Machine-learning estimates, not calculations

| crystal | symmetry | case | method | result |
|---|---|---|---|---|
| AlN | P63mc | interstitial manganese diffusion, wurtzite, charge 0 | ML-r2SCAN | migration barrier 1.2 eV |
| 4H-SiC | - | Mg atom at an interstitial site with charge 0 | ML-predicted r2SCAN | hopping barrier for long-range diffusion 2.16 eV |